A fitted model's guesses for possibly hypothetical materials

ReMn gate on amorphous HfO2 by ML-DFT-r2SCAN (remark: a learned potential made the glass; this method failed a lab check) => effective workfunction Φ_eff 4.1 eV
InTi gate on amorphous HfO2, with 7 O/nm² at the interface by ML-DFT-r2SCAN (remark: a learned potential made the glass; this method failed a lab check) => effective workfunction Φ_eff 4.0 eV
crystalline NiRh gate on amorphous HfO2, with 4.5 O/nm² at the interface by ML-DFT-r2SCAN (remark: a learned potential made the glass; this method failed a lab check) => effective workfunction Φ_eff 5.4 eV
Rh3V on amorphous HfO2 by ML-DFT-r2SCAN (remark: a learned potential made the glass; this method failed a lab check) => effective workfunction Φ_eff 4.4 eV
ZnPt on amorphous Al2O3 by ML-DFT-r2SCAN (remark: a learned potential made the glass; this method failed a lab check) => effective workfunction Φ_eff 4.4 eV
Ti3Fe on amorphous Al2O3 with 7 O/nm² between them by ML-DFT-r2SCAN (remark: a learned potential made the glass; this method failed a lab check) => effective workfunction Φ_eff 3.7 eV
MnMo gate on amorphous HfO2 by ML-DFT-r2SCAN (remark: a learned potential made the glass; this method failed a lab check) => effective workfunction Φ_eff 3.9 eV
Ti3Mo gate on amorphous HfO2 by ML-DFT-r2SCAN (remark: a learned potential made the glass; this method failed a lab check) => effective workfunction Φ_eff 3.6 eV